Calculated results with some random noise added

| crystal | space group | case | functional | remark | result |
|---|---|---|---|---|---|
| cubic diamond (carbon) | - | complex formed by a substitutional S impurity and a substitutional Mg impurity (S$_{C}$–Mg$_{C}$) | approximate HSE | - | transition level below conduction band (+1/0) 3.69 eV |
| wurtzite gallium(III) nitride | P6$_{3}$mc | Ca substituting for Ga (Ca$_{Ga}$) | approximate HSE | - | transition level below conduction band (+1/0) 3.77 eV |
| zinc blende gallium(III) arsenide | F$\bar{4}$3m | complex formed by a vacancy on the As sublattice and In substituting for Ga (V$_{As}$–In$_{Ga}$) | approximate HSE | - | transition level below conduction band (+1/-1) 0.43 eV |
| bixbyite yttria | - | vacancy on the Y sublattice (V$_{Y}$) | approximate HSE | the host may rearrange around v_Y(+2); the host may rearrange around v_Y(+1); a lower state of v_Y(+2) may be missing | transition level below conduction band (+2/+1) 5.02 eV |
| monoclinic zirconium dioxide | P2$_{1}$/c | complex formed by F in an interstitial position and Al substituting for Zr (F$_{i}$–Al$_{Zr}$) | approximate HSE | Al_Zr–F_i(0) can rearrange into a lower defect; Al_Zr–F_i can rearrange into a lower defect | transition level below conduction band (0/-2) 3.37 eV |
| β-gallium(III) oxide | C2/m | complex formed by In substituting for Ga and C substituting for O (In$_{Ga}$–C$_{O}$) | approximate HSE | - | transition level below conduction band (-1/-2) 1.36 eV |
| diamond cubic silicon | Fd$\bar{3}$m | complex formed by a Si interstitial and a substitutional Zn impurity (Si$_{i}$–Zn$_{Si}$) | approximate HSE | Zn_Si–Si_i(+2) has rearranged away from the named sites; Zn_Si–Si_i(+1) has rearranged away from the named sites | transition level below conduction band (+2/+1) 0.59 eV |
| 2H-tungsten diselenide | - | tungsten divacancy (V$_{W}$–V$_{W}$) | approximate HSE | the host may rearrange around v_W–v_W(-1) | transition level below conduction band (-1/-2) 0.38 eV |
| HZO | Pc | complex formed by a vacancy on the O sublattice and F substituting for O (V$_{O}$–F$_{O}$), ordered alloy structure | approximate HSE | - | transition level below conduction band (0/-3) -0.08 eV |
| zircon-type hafnium orthosilicate | - | complex formed by a vacancy on the Hf sublattice and F substituting for O (V$_{Hf}$–F$_{O}$) | approximate HSE | - | transition level below conduction band (-1/-3) 5.28 eV |
| alpha-aluminum oxide | R$\bar{3}$c | complex formed by Zr substituting for Al and N substituting for O (Zr$_{Al}$–N$_{O}$) | approximate HSE | - | transition level below conduction band (+1/0) 5.89 eV |
| ferroelectric orthorhombic hafnia | - | complex formed by N substituting for O and F substituting for O (N$_{O}$–F$_{O}$) | approximate HSE | F_O–N_O(+5) may not be converged | transition level below conduction band (+5/+4) 5.22 eV |
| rutile titania | - | complex formed by F substituting for O and Al substituting for Ti (F$_{O}$–Al$_{Ti}$) | approximate HSE | sensitive to the host's soft mode | transition level below conduction band (+1/0) 3.02 eV |
| tetragonal germania | - | complex formed by H in an interstitial position and N substituting for O (H$_{i}$–N$_{O}$) | approximate HSE | N_O–H_i(+4) may not be converged | transition level below conduction band (+4/+1) 3.5 eV |
| wurtzite zinc(II) oxide | P6$_{3}$mc | complex formed by S substituting for O and S substituting for O (S$_{O}$–S$_{O}$) | approximate HSE | - | transition level below conduction band (+2/0) 1.81 eV |
| wurtzite beryllia | P6$_{3}$mc | B substituting for Be (B$_{Be}$) | approximate HSE | B_Be(-4) can rearrange into a lower defect; B_Be(-4) may not be converged | transition level below conduction band (-3/-4) 0.56 eV |